# Properties predicted by machine learning for possibly hypothetical materials (not first-principles results)

We ran ML-r2SCAN meta-GGA on Pb$_2$Se$_3$O$_7$ (space group P$\bar{1}$) and found that its gap slope with pressure is -17 meV/GPa.
We ran ML-r2SCAN meta-GGA on Sc14Al2Ge7TeS30 (space group P4mm) and found that its gap slope with pressure is -30 meV/GPa.
When Ti$_7$VSi$_8$O$_{28}$ (space group C2) is calculated with ML-r2SCAN+U, the gap slope with pressure is -8 meV/GPa.
When orthorhombic Sm$_2$TiO$_5$ is calculated with ML-r2SCAN meta-GGA (remark: 4f levels left out), the gap slope with pressure is 12 meV/GPa.
When hexagonal Sm3MnAlS7 (samarium manganese aluminum sulfide) (space group P6_3) is calculated with ML-r2SCAN meta-GGA (remark: 4f levels left out), the gap slope with pressure is -20 meV/GPa.
When Sr$_{12}$Co$_2$Sb$_6$As$_6$Se$_3$ (space group P1) is calculated with ML-r2SCAN+rVV10, the gap slope with pressure is -25 meV/GPa.
We ran ML-r2SCAN+rVV10 on C$_3$H$_4$N$_4$Na$_2$O$_7$ (space group C2/c) and found that its gap slope with pressure is -48 meV/GPa.
When Tl$_2$SiTeO$_6$ (space group P$\bar{3}$1c) is calculated with ML-r2SCAN+rVV10, the gap slope with pressure is -161 meV/GPa.
We ran ML-r2SCAN meta-GGA on beta-AgAlO$_2$ and found that its gap slope with pressure is 7 meV/GPa.
We ran ML-r2SCAN meta-GGA on LuInS2 (space group Pnma) and found that its gap slope with pressure is -79 meV/GPa.
We ran ML-r2SCAN+rVV10 on GdSeI (space group Pm) and found that its gap slope with pressure is -50 meV/GPa.
We ran ML-r2SCAN+rVV10 on C8H8FNO (space group Cc) and found that its gap slope with pressure is -93 meV/GPa.
When CaSbF$_7$ (space group P2$_1$/m) is calculated with ML-r2SCAN meta-GGA, the gap slope with pressure is 2 meV/GPa.
We ran ML-r2SCAN meta-GGA on ScSb2O4(PO4) (space group C2/m) and found that its gap slope with pressure is 12 meV/GPa.
When Lu$_4$Ge$_3$O$_{12}$ (space group P$\bar{1}$) is calculated with ML-r2SCAN meta-GGA, the gap slope with pressure is 27 meV/GPa.
When Ba$_3$(BO$_3$)$_2$ (space group C2/m) is calculated with ML-r2SCAN meta-GGA, the gap slope with pressure is 45 meV/GPa.